Q: What does ML-r2SCAN give for Sr2La6Ga12Si16Ge3 (P-4m2)?
A: The B0 is 74 GPa.

Task: estimate the ML-r2SCAN result for trigonal CuSm2O4 (P3_121, trigonal) (remark: without LO-TO splitting).
Answer: highest Γ-point phonon frequency 618 cm⁻¹

Task: estimate the ML-r2SCAN result for the Re impurity in Al at T = 650 K.
Answer: segregation free energy at grain boundaries (ΔF_seg) -0.29 eV

Task: estimate the ML-r2SCAN+rVV10 result for a-Al2O3-ZrO2-BaO (molar ratio 25.8:41.5:32.7) (remark: a learned potential made the glass).
Answer: formation energy relative to the pure elements -3.40 eV/atom

Q: What does ML-r2SCAN+rVV10 give for AgAlBr3Cl (P1)?
A: The electron effective mass is 0.39 m_0.

Task: estimate the ML-DD-RSH-CAM result for the point defect V(O) in monoclinic ScLa3O6 (C2, monoclinic) (remark: further charges may be stable).
Answer: (+/0) thermodynamic transition level above the valence band edge 5.09 eV

Q: What does ML-r2SCAN+rVV10 give for the CuAu(101)–Al-terminated Ti2AlN(0001) interface (remark: this method failed a lab check)?
A: The work of separation (WoS) is 3.07 J/m2.

Task: estimate the ML-r2SCAN+rVV10 with HSE06 band edges result for the aluminum(001)–scandium oxide (110) interface.
Answer: Ec − EF at the interface 1.49 eV

Task: estimate the ML-r2SCAN+rVV10 with HSE06 band edges result for Mg on Ga's site in AgZnGaTe3 (Cm) (in the growth that favours it most) (remark: further charges may be stable).
Answer: formation energy (EF = Eg/2) 0.02 eV

Q: What does ML-r2SCAN+rVV10 with HSE06 band edges give for the palladium(100)/monolayer arsenene junction (remark: this method failed a lab check)?
A: The Ec − EF at the interface is 0.98 eV.

Task: estimate the ML-r2SCAN result for Co62P30Cr8 metallic glass (remark: a learned potential made the glass; the modulus is about 15% above a fully relaxed glass's).
Answer: Young's modulus of elasticity 173 GPa

Task: estimate the ML-r2SCAN result for triclinic Ag4Zn4Ga3AlTe6Se6 (P-1, triclinic).
Answer: formation energy per atom -0.53 eV/atom

Task: estimate the ML-r2SCAN with HSE06 band edges result for the point defect O(i) in monoclinic CdV2O6 (C2/m, monoclinic) (remark: further charges may be stable).
Answer: (+/0) thermodynamic transition level above the valence band edge 1.36 eV

Q: What does ML-r2SCAN0 give for rhombohedral ScLaO3 (R-3c, rhombohedral) (remark: without LO-TO splitting)?
A: The highest Γ-point phonon frequency is 720 cm⁻¹.

Task: estimate the ML-r2SCAN result for trigonal Sr2In6Sn (P-3m1, trigonal).
Answer: unscreened plasma frequency 4.42 eV

Task: estimate the ML-PBEsol result for a (001)-oriented surface of orthorhombic GaAu3 (Pmmn, orthorhombic).
Answer: surface energy γ 0.82 J/m2

Task: estimate the ML-r2SCAN result for the (100) surface of Pd3Cu2Ga4 (C2/m).
Answer: surface energy γ 1.10 J/m2

Task: estimate the ML-r2SCAN with HSE06 band edges result for RhTe2 on GaN(000-1) (remark: this method failed a lab check).
Answer: Ec − EF at the interface 2.30 eV

Task: estimate the ML-r2SCAN with HSE06 band edges result for YGa2 deposited on Cd2SeTe(110) (remark: this method failed a lab check).
Answer: Ec − EF at the interface -0.30 eV

Q: What does ML-r2SCAN give for monoclinic Ga15RuON15 (Cm, monoclinic) (remark: without LO-TO splitting)?
A: The highest Γ-point phonon frequency is 725 cm⁻¹.

Task: estimate the ML model of the study of adsorption in HSE06+D4 (starting from r2SCAN's structures) result for a (01-12)-oriented surface of rhombohedral Ag2Ti6O13 (R3m, rhombohedral).
Answer: energy of adsorption of hydrogen from D4-corrected HSE06 -0.24 eV

Task: estimate the ML-r2SCAN result for the (11-24) surface of Y2In (P-6m2).
Answer: work function Φ 3.39 eV

Q: What does ML-r2SCAN with HSE06's shift give for amorphous Lu59Hf31Zr10 oxide (remark: a learned potential made the glass; this method failed a lab check)?
A: The estimated Tauc gap is 5.35 eV.

Q: What does ML-r2SCAN+rVV10 give for triclinic C11H12ClNO4S (P-1, triclinic)?
A: The shear elastic modulus is 5.6 GPa.